formula & space group & case & theory & remark & result \\
\hline
Mo3Te4S2 & C2/m & - & ML-r²SCAN+rVV10, quasi-harmonic to first order & - & mean linear thermal expansion coefficient at 300 K from r2SCAN 10.0 ppm/°C \\
AgFeO2 & R-3m & - & ML-r²SCANh & - & high-frequency dielectric constant 6.61 \\
ErCo(CN)₆·4H₂O & Cmcm, no. 63 & O interstitial & ML-HSE & further charges may be stable; 4f levels left out & acceptor level (0/-1) above E_v 3.10 eV \\
c-BN(001)/nitinol interface & - & - & ML-r²SCAN & - & interface energy 2.65 J m-2 \\
Ca₃P₄Sr₂ & P2₁/c, no. 14 & (10-1) surface & ML-r²SCAN+rVV10 & - & surface energy 0.96 J m-2 \\
SrSiS3 & R-3m & S vacancy, in the growth that favours it most & ML-r²SCAN with HSE06 band edges & further charges may be stable & midgap formation energy 0.44 eV \\
1L-SnSe supported on PdBi₂ & - & - & ML-r²SCAN+rVV10 with HSE06 band edges & this method failed a lab check & E_c − E_F at the interface 0.60 eV \\
film of silver(001) on lithium tantalate (11−20) (lithium niobate type) & - & - & ML-r²SCAN+rVV10 with HSE06 band edges & - & E_c − E_F at the interface 1.14 eV \\
NiO₄Re & Cmmm, no. 65 & (010) surface & an ML model of the study of adsorption in HSE06 (starting from r²SCAN's structures) & - & hydrogen adsorption energy calculated with the HSE06 hybrid functional -0.17 eV \\
LaMg₆Zn₆ & Immm, no. 71 & - & ML-r²SCAN & - & ħω_p 4.63 eV \\
As₅GeY₆ & C2/m, no. 12 & - & ML-r²SCAN & - & ħω_p 2.81 eV \\
R-3m Bi2Se3(0001) on R-3m RbHoS2(11-20), fit 2 & - & - & ML-r²SCAN+rVV10 with HSE06 band edges & 4f levels left out & valence-band edge of the film above that of the substrate -0.21 eV \\
melt-quenched amorphous Ga₀.₅₆Al₀.₄₄O₁.₅ & - & - & ML-r²SCAN+rVV10 & a learned potential made the glass & elastic modulus (E) 133 GPa \\
CaO₅Zn₄ & I-4m2, no. 119 & (100) surface, from the bulk band edges & ML-r²SCAN & - & valence band maximum below the vacuum level 5.23 eV \\
Ge₂N₈Ti₅ & Cmmm, no. 65 & (001) surface & ML-r²SCAN & - & E_ads(H) from r2SCAN -0.86 eV \\
Hf₂ReV₃ & P6₃/mmc, no. 194 & (11-20) surface & ML-r²SCAN & - & WF 3.69 eV \\
amorphous Si65Sc30Y5 oxide & - & - & ML-HSE & a learned potential made the glass & estimated gap with tail states 5.66 eV \\
Ca₂O₈Se₃ & P-1, no. 2 & H in an interstitial position, at the defect's most favorable μ limit & ML-r²SCAN with HSE06 band edges & further charges may be stable & midgap formation energy 0.91 eV \\
CrMn₃NaSe₅ & Ama2, no. 40 & Na vacancy, at the defect's most favorable μ limit & ML-r²SCAN with HSE06 band edges & further charges may be stable & midgap formation energy -0.07 eV \\
NRbZn & P-6m2, no. 187 & (0001) surface & ML-RPBE & - & surface energy 0.27 J m-2 \\
Ag2Te5 & R-3m & - & ML-r²SCAN & - & rigidity modulus 15.5 GPa \\
La & P6₃/mmc, no. 194 & dilute limit of Ti doping & ML-r²SCAN & - & solution energy relative to the elemental solute 0.84 eV \\
ScRu on AlP(001) & - & - & ML-r²SCAN with HSE06 band edges & this method failed a lab check & E_c − E_F at the interface 0.41 eV \\
zinc selenide/ZnS₀.₃₇₅Se₀.₂₅Te₀.₃₇₅ interface, strained to GaAs (001) & - & - & ML-HSE06 with spin–orbit coupling & this method failed a lab check & conduction-band edge of the second layer above that of the first layer 0.18 eV \\
amorphous La91Ti9 oxide & - & - & ML-r²SCAN with HSE06's shift & a learned potential made the glass; this method failed a lab check & estimated optical band gap E_g from the Tauc plot 4.71 eV \\
AlO₃Si & P2₁/c, no. 14 & - & ML-HSE & - & estimated energy gap 6.31 eV \\
crystalline Hf3TaC4 on amorphous ZrO2 with 2 O/nm² between them & - & - & ML-r²SCAN & a learned potential made the glass & unrelaxed W_ad 4.12 J m-2 \\
AsF₆K & R-3m, no. 166 & S-for-F substitution & ML-r²SCAN with HSE06 band edges & further charges may be stable & donor level (+1/0) above E_v 3.28 eV \\
amorphous Zr62Y21W17 & - & - & ML-r²SCAN & a learned potential made the glass; the modulus is about 15% above a fully relaxed glass's & elastic modulus (E) 61 GPa \\
B₂N₄Sr₃ & Fd-3m, no. 227 & neutral B vacancy, B-rich growth conditions & ML-r²SCAN & - & defect formation energy 5.23 eV \\
BaS₄Te₂Y₅ & R-3m, no. 166 & - & ML-r²SCAN+rVV10 & - & E_form -2.11 eV per atom \\
Au₂LuS₂ScSe₂ & Pmc2₁, no. 26 & - & ML-r²SCAN+rVV10 & without LO-TO splitting & ω_max(Γ) 346 cm^-1 \\